amorphous Sn0.36In0.22Mg0.22Zn0.2O1.47 | ML-r²SCAN (remark: a learned potential made the glass) | static dielectric constant ε0 14.3
BiGeO3 [P-1], neutral O vacancy, O-rich | ML-r²SCAN+U | E_f 3.07 eV
Al2HfTi5C9H2 [P3m1, #156] | ML-r²SCAN | enthalpy of formation -0.60 eV per atom
(001)-oriented KLiPu2O4 surface [Cmcm, #63] | ML-r²SCAN | E_vac − E_VBM 2.14 eV
AlAs0.5Sb0.5/AlAs0.9375Sb0.0625 on InAs(110) | ML-HSE06+SOC (remark: this method failed a lab check) | conduction band offset of AlAs0.9375Sb0.0625 with respect to AlAs0.5Sb0.5 -0.36 eV
R32 Ni3S2(10-11) on Pnma SrSnO3(001) | ML-r²SCAN+rVV10 (remark: this method failed a lab check) | W_sep 1.12 J/m^2
Ti8Tl3In3 [I4/mmm, #139] | ML-r²SCAN | compression modulus 94 GPa
NaLiRh2Pb2F12 [P-31c] | ML-r²SCAN | estimated band gap 2.39 eV
Rb3Zn2UO6 [Fmmm, #69] | ML-r²SCAN+U | average electron effective mass 1.78 m₀
Si0.625Ge0.375/In0.4375Ga0.5625P, strained to GaAs (001) | ML-HSE06+SOC (remark: this method failed a lab check) | valence band offset of Si0.625Ge0.375 with respect to In0.4375Ga0.5625P 0.54 eV
ScVAlN [P-3m1], (10-10) surface | ML-r²SCAN | surface energy per unit area 1.64 J/m^2
Zr5Pb3 on a diamond(001) substrate | ML-r²SCAN with HSE06 band edges (remark: this method failed a lab check) | electron injection barrier 3.94 eV
(112)-oriented Ga4Br3Sn surface [P4/mmm, #123] | ML-r²SCAN | surface energy per unit area 0.10 J/m^2
(100)-oriented MnCoRhAl surface [F-43m, #216] | ML-RPBE | DFT-RPBE CO adsorption energy -1.67 eV
(310)-oriented MgIr surface [I41/a, #88] | ML-r²SCAN | surface energy per unit area 1.64 J/m^2
MgCoRh6 [P4/mmm] | ML-r²SCAN | compression modulus 216 GPa
PdIn6Bi2 [P-62m, #189] | ML-r²SCAN+rVV10 | ωp 5.06 eV
Ca6InGe2 [P63/mmc, #194] | ML-PBEsol+SOC | electrical resistivity at 300 K 119 μΩ-cm
Ru(0001)–monolayer Bi2Se3 interface | ML-r²SCAN+rVV10 | work of separation without relaxation 2.11 J/m^2
RbZn2P3O10 [C2/c, #15] | ML-r²SCAN | electronic part of the relative permittivity (εel) 2.49
Pa8Ni8Sn3Ge4As [R-3m, #166] | ML-r²SCAN | compression modulus 129 GPa
Mg(0001) on KBr(110) (rock salt structure) | ML-r²SCAN+rVV10 with HSE06 band edges | electron injection barrier 1.89 eV
amorphous SiO2/HfO2 gate stack with 50% La–50% Ti oxide dipole layer | ML-r²SCAN (remark: a learned potential made the glass; this method failed a lab check; the HfO2 is largely crystalline) | gate threshold voltage shift -0.355 V
Cd3BeTe4 [P-43m, #215], Li-for-Be substitution | ML-DD-RSH-CAM (remark: further charges may be stable) | (0/-) thermodynamic transition level above the valence band edge 0.10 eV